Properties predicted by machine learning for possibly hypothetical materials (not first-principles results).

orthorhombic SrInI3 [Cmcm] was studied in ML-r2SCAN+rVV10, where its mean electron effective mass equals 0.6 m_e. Within ML-r2SCAN+rVV10, BaAg5 (0001) on top of BaSe3 (100) (remark: this method failed a lab check) is found to have a work of separation of 1.4 J/m². orthorhombic ZrFeSn2 [Cmcm] was studied in ML-DFT (r2SCAN), where its formation energy equals -0.1 eV/atom. monolayer α-In2Se3 (tetrahedral In down) on VSe2 was studied in ML-r2SCAN+rVV10 with HSE06 band edges (remark: this method failed a lab check), where its electron barrier equals 1.1 eV. Within ML-r2SCAN+rVV10, the TiN (001)/TiC (001) (rock salt type) interface (remark: this method failed a lab check) is found to have a work of separation of 1.5 J/m². orthorhombic NiCu3 [Cmmm] was studied in ML-DFT (r2SCAN), where its plasma frequency equals 6.4 eV. Within ML-r2SCAN+rVV10, orthorhombic Lu2YScC3 [P2221] is found to have a formation energy of -0.5 eV/atom. Within ML-DFT (r2SCAN), monoclinic Cu2Al2Se3S [C2] is found to have a mean electron effective mass of 0.21 m_e. The (111) surface of Hf6Rh7Si16 [Fm-3m] was studied in ML-DFT (r2SCAN), where its surface energy equals 1.6 J/m2. PdIn on ZnO(0001) was studied in ML-DFT (r2SCAN), where its interface energy equals 1.1 J/m². Bi(0001) on LiTaO3(11−20) (lithium niobate structure) was studied in ML-r2SCAN+rVV10 with HSE06 band edges, where its electron barrier equals 1.4 eV. CuScO2 (10-10) on top of SiO2 (100) (I-42d) was studied in ML-r2SCAN+rVV10 (remark: this method failed a lab check), where its work of separation equals 2.2 J/m².